Estimated by a model fitted to DFT

Pa-3 PdAs2(111) on Fm-3m GeTe(111) | surrogate r2SCAN+rVV10 (remark: this method failed a lab check: work of separation) | ideal work of separation (W_sep): 1.3 J/m²